Mg4NiCu3 [P4/mmm] was studied in ML-r2SCAN, where its permittivity at 633 nm (ε2) equals 19.
Within ML-r2SCAN, Sr3Lu2O6 [I4/mmm] is found to have a total infrared intensity of 7138 km/mol.
BiInTe3 [R3m] was studied in ML-HSE06+D3, where its predicted least direct gap equals 0.9 eV.
Within ML-r2SCAN, Pt5InGe [P4/mmm] is found to have an interband ε2 (1.25 eV) of 37.
Within ML-r2SCAN, Cs3Si3B3H16 [Pnma] is found to have a strongest infrared line of 1883 cm-1.
Within ML-r2SCAN, Sr3Pd4P4 [Immm] is found to have a unscreened plasma energy of free electrons of 3.5 eV.
Hg3Bi3SbRuAu16 [R3m] was studied in ML-r2SCAN, where its interband ε2 (0.75 eV) equals 71.
Within ML-r2SCAN, NiPdCuGa [F-43m] is found to have a universal anisotropy index of 13.
Within ML-r2SCAN, Ga4MgIr2Zn [R-3m] is found to have an interband ε2 (3 eV) of 14.
MgAu8Zn2 [C2/m] was studied in ML-r2SCAN, where its interband ε2 (5 eV) equals 4.4.
Within ML-r2SCAN, Ti2TaN2 [C2/m] is found to have a mean sound speed of 4.4 km/s.
CaYSi10N15 [C2] was studied in ML-r²SCAN shifted to the HSE06 gap, where its onset of direct absorption at 10 per μm equals 5.9 eV.
Within ML-r²SCAN+rVV10, F-43m AlSb(110) on P63/mmc Al5C3N(0001) is found to have an interface dipole of 1.0 eV.
Within ML-HSE06, Ge2Se3O [Cm] is found to have an electronic polarisability of 21 Å³ per formula unit.
Within ML-r2SCAN, Mg3AlV4Si6C3 [Cmmm] is found to have a Poisson ratio of 0.21.
Sr2LaAlAg4Au [C2/m] was studied in ML-r2SCAN, where its reflectance (650 nm) equals 64 %.